Surrogate-model predictions

crystal	case	functional	remark	(3+/+) transition level above the valence band [eV]
3C-SiC	selenium-on-carbon substitution complexed with the hydrogen interstitial	ML-predicted HSE06	shallow levels aren't counted	0.62